# Output of a DFT surrogate for known or invented materials (not simulated directly)

Formula  Space group  Method  Result
scandium tungsten iron boride (Sc2WFe5B2)  P6mm, No. 183  ML-r2SCAN  free-carrier plasma frequency 1.8 eV
BiCaGeO6  P312, No. 149  ML-HSE06  estimated band gap E_g 0.0 eV
film of Os(0001) on lithiophosphate-type Li3PO4(010)  -  ML-r²SCAN+rVV10 with HSE06 band edges  electron injection barrier 4.3 eV
monolayer GaTe contacted by Pb(111)  -  ML-r²SCAN+rVV10  unrelaxed work of separation W_sep 0.3 J m-2